Learned estimates of DFT results (not calculations):

## bilayer MoCAsH3O3
ML-r2SCAN+rVV10 results
remark: this method failed a lab check
work of adhesion (Wad): 0.290 J/m2

## MgAu2HfO4 (No. 13), Br dopant on an O site
an ML model of the study of a defect (r2SCAN, against HSE06's band edges) results
remark: further charges may be stable
mid-gap defect formation energy in the most favourable chemical-potential limit: 3.50 eV

## amorphous Zr52Ni48 oxynitride with 59% N
ML-r2SCAN+rVV10 results
remark: a learned potential made the glass
mass density: 5.78 g/cm³

## NiMgInOF5 (No. 14)
ML-r2SCAN+rVV10 results
shear modulus G: 45.3 GPa

## Zr2Pt2Sb (No. 136)
ML-r2SCAN meta-GGA results
ωp: 2.92 eV

## (010) Sr2AlAsSe5 surface (No. 36), from the bulk band edges
ML-HSE06 hybrid DFT results
valence band maximum below the vacuum level: 6.07 eV

## orthorhombic W2C, W vacancy (V_W) diffusion, path: the easiest
ML-r2SCAN on a learned potential's paths results
migration barrier Em: 2.78 eV

## IrBiSe3 (Pnma), (001) surface
ML-r2SCAN meta-GGA results
valence band maximum below the vacuum level: 4.90 eV

## bilayer NbRuSe4
ML-r2SCAN+rVV10 results
remark: this method failed a lab check
work of adhesion (Wad): 0.371 J/m2

## Ag2HgSnS4 (No. 14)
ML-r2SCAN+rVV10, quasi-harmonic to first order results
αV/3 at room temperature (r2SCAN): 7.6 10⁻⁶/K

## tetragonal Ba3In2O6 (001) deposited on cubic Ge (100), fit 2
ML-r2SCAN+rVV10 with HSE06 band edges results
valence band offset (Ba3In2O6 relative to Ge): -2.44 eV

## B5Li6 (No. 71)
ML-r2SCAN meta-GGA results
ωp: 3.63 eV

## H-terminated diamond (110) covered by Zr2Cu
ML-r2SCAN meta-GGA results
interfacial energy σ: 0.79 J/m2

## MgNi2Bi (No. 225)
ML-r2SCAN+rVV10 results
estimated band gap Eg: 0.00 eV

## Pd3Sn on β-Ga2O3(-201)
ML-r2SCAN with HSE06 band edges results
remark: this method failed a lab check
n-type Schottky barrier: 0.96 eV

## In0.125Ga0.875As0.4375P0.5625/GaAs heterojunction grown on GaAs(110)
ML-HSE06 + spin-orbit coupling results
remark: this method failed a lab check
valence band offset (In0.125Ga0.875As0.4375P0.5625 relative to GaAs): -0.20 eV

## In2Al3N5 (Pna21)
ML-r2SCAN meta-GGA results
formation energy from the elements: -0.99 eV per atom

## Ni5Sb3O12 (R3), neutral O vacancy, O-rich
ML-r2SCAN meta-GGA results
E_form: 3.07 eV

## NaBaAs (No. 189)
ML-r2SCAN and r2SCAN+rVV10 results
clamped-ion dielectric permittivity ε(∞): 7.91

## In (101)/WSe2 monolayer junction
ML-r2SCAN+rVV10 with HSE06 band edges results
remark: this method failed a lab check
n-type Schottky barrier: 0.52 eV

## As0.47Te0.26Zr0.14Sb0.13 glass
ML-r2SCAN with HSE06's shift results
remark: a learned potential made the glass; this method failed a lab check
estimated band gap energy by the Tauc method: 0.82 eV

## Cs6InAg3Bi3Pb3Se8 (No. 139)
ML-HSE06 hybrid DFT results
estimated band gap Eg: 0.00 eV

## PdO (No. 166)
ML-DFT-LDA results
estimated band gap Eg: 0.00 eV

## Ga-In-O glass (cation ratio Ga:In = 87:13)
ML-r2SCAN meta-GGA results
remark: a learned potential made the glass
static dielectric constant: 11.8

## GaN (000-1) covered by Mo3Si
ML-r2SCAN with HSE06 band edges results
remark: this method failed a lab check
n-type Schottky barrier: 0.58 eV

## Au (Im-3m), dilute Ga solute
ML-r2SCAN meta-GGA results
E_sol relative to the pure solute element: -0.25 eV

## Nb9Te2S3 (P21/m)
ML-HSE06 hybrid DFT results
estimated band gap Eg: 0.00 eV

## Ca2MgBeZn4O8 (I-42m)
ML-DD-r2SCANH with spin-orbit coupling results
estimated band gap Eg: 4.93 eV

## (201) Y3Ag2Al surface (No. 123)
ML-r2SCAN meta-GGA results
vacuum work function: 3.29 eV

## AlGaN2 (0001) covered by HfB2
ML-r2SCAN with HSE06 band edges results
remark: this method failed a lab check
n-type Schottky barrier: 2.40 eV

## Ra4Hg8Se3S9 (No. 8), temperature: 300
ML-r2SCAN+rVV10 results
direction-averaged phonon thermal conductivity of the isotopically pure crystal at room temperature from the Boltzmann transport equation with r2SCAN: 0.39 W/(m·K)

## Nb, Ag as a dilute alloying solute
ML-r2SCAN meta-GGA results
E_sol relative to the pure solute element: 0.70 eV